Estimated by a model fitted to DFT

With ML-r2SCAN+rVV10, we obtain for a Pd(001)/N-terminated tungsten carbide-type TaN(0001) stack (remark: this method has passed no lab check, and failed one on pairs that react) an ideal work of separation (W_sep) of 2.58 J m-2.
Calculations on an Al(001)/Ti-terminated Ti2GaC(0001) stack with ML-r2SCAN+rVV10 (remark: this method has passed no lab check, and failed one on pairs that react) yield an ideal work of separation (W_sep) of 4.07 J m-2.
Calculations on AuBr(001) [P42/ncm] on a Ba2CaWO6(110) [I4/m] substrate with ML-r2SCAN+rVV10 yield a separation work of 0.43 J m-2.
Calculations on Pt(111) [Fm-3m] on a Ca2AsI(0001) [R-3m] substrate with ML-r2SCAN+rVV10 (remark: this method failed a lab check: work of separation) yield a separation work of 0.76 J m-2.